# Learned estimates of DFT results for known or invented materials (not simulated directly)

According to ML-r²SCAN+rVV10 with HSE06 band edges, Os(0001) bonded to NaCl(001) has an n-SBH of 3.31 eV. According to ML-r2SCAN, Mn$_{2}$Pd$_{8}$Sb (C2/m) has a shear modulus of 46.2 GPa. According to ML-r2SCAN, the (01$\bar{1}$) CuV$_{3}$O$_{8}$ surface (P$\bar{1}$) has an ionisation energy of 7.12 eV. At the ML-r2SCAN level, a crystalline W$_{3}$Sr/a-HfSiO$_{4}$ stack (remark: a learned potential made the glass; this method failed a lab check) shows a Φ$_{m}$,eff of 3.69 eV. According to ML-r²SCAN, quasi-harmonic to first order, Sc$_{2}$Au$_{3}$Al (R$\bar{3}$m) has an average linear CTE at 300 K (r2SCAN) of 13.1 ppm/°C. According to ML-r²SCAN+U, CuGaF$_{5}$ (P2$_{1}$/c) has a hole effective mass of 19.7 mₑ. At the ML model of the study of a defect (r²SCAN, against HSE06's band edges) level, Be$_{i}$ in Ga$_{3}$ScP$_{4}$ (I$\bar{4}$2m) (remark: further charges may be stable) shows an energy of formation of the defect with the Fermi energy at the gap centre, in the growth limit that favours it of 1.66 eV. At the ML-r²SCAN+rVV10 with HSE06 band edges level, the orthorhombic CoB(110)/cubic SrF$_{2}$(110) contact (remark: this method failed a lab check) shows an n-SBH of 3.46 eV. According to ML-r2SCAN, TiAl2 on GaSb(001) has an interface energy of 1.11 J/m^2. At the ML-r²SCAN+rVV10 with HSE06 band edges level, a rhombohedral InSe(0001)/cubic Na$_{2}$Se(110) stack, coincidence cell 3 shows a valence-band offset (film minus the substrate) of -0.16 eV. According to ML-r2SCAN, PaCo2 (Fd-3m) has a ΔH$_{f}$ of -0.17 eV atom⁻¹. At the ML-r2SCAN level, DyErCoNiGe$_{4}$ (Cmcm) shows a compression modulus of 114 GPa. According to ML-HSE06 with spin–orbit coupling, the In$_{0.5}$Al$_{0.5}$As/GaAs$_{0.875}$P$_{0.125}$ interface on a (001) AlAs substrate (remark: this method failed a lab check) has a valence-band offset (first layer minus the second layer) of -0.10 eV. According to ML-r2SCAN, the Sn impurity in Ag at T = 700 K has a ΔG$_{seg}$ (bulk → GB) of -0.14 eV. According to ML-r²SCAN with HSE06 band edges, the Ni$_{3}$Ge/AlAs(110) interface (remark: this method failed a lab check) has an n-SBH of 0.79 eV. According to ML-r2SCAN, the (201) ScPd$_{3}$ surface (Pmmn) has a WF of 4.31 eV. According to ML-r2SCAN, a crystalline TaZrN$_{2}$/a-HfO$_{2}$ stack (remark: a learned potential made the glass; this method failed a lab check) has a Φ$_{m}$,eff of 4.29 eV. At the ML-r²SCAN+rVV10 with HSE06 band edges level, Ti(0001) bonded to Sc$_{2}$Si$_{2}$O$_{7}$(111) shows an n-SBH of 1.60 eV. According to ML-r²SCAN+rVV10, orthorhombic HfSi$_{2}$(021) grown on tetragonal Ba$_{2}$HfS$_{4}$(110) (remark: this method failed a lab check) has a work of separation (WoS) of 0.91 J/m^2. At the ML-r²SCAN+rVV10 level, amorphous Si84Hf16 oxide (remark: a learned potential made the glass) shows a Young's modulus of 69 GPa. According to ML-HSE06 with spin–orbit coupling, the Zn$_{0.9375}$Cd$_{0.0625}$Se/In$_{0.6875}$Al$_{0.3125}$P$_{0.5}$Sb$_{0.5}$ interface on a (110) In$_{0.425}$Ga$_{0.575}$As substrate (remark: this method failed a lab check) has a conduction-band offset (second layer minus the first layer) of 0.26 eV. According to ML-r²SCAN with hybrid band edges, a-Y$_{0.8}$Sr$_{0.2}$O$_{1.4}$ on top of Ga$_{2}$AsSb (remark: a learned potential made the glass; this method failed a lab check) has a conduction-band offset (insulator minus the semiconductor) of 2.13 eV. According to ML-r²SCAN+rVV10, a Pd(111) contact to 1L ZrNCl has a W$_{ad}$ (unrelaxed) of 0.49 J/m^2. At the ML-r²SCAN+rVV10 level, amorphous Y86Te14 oxide (remark: a learned potential made the glass) shows a ρ of 5.26 g cm⁻³.